| compound | space group | functional | Frohlich coupling strength for holes |
|---|---|---|---|
| Sr$_{3}$CdPdO$_{6}$ | #167 | ML-r²SCAN | 3.2 |
| CsLaCdSe3 | Cmcm | ML-r2SCAN+rVV10 and r2SCAN | 3.10 |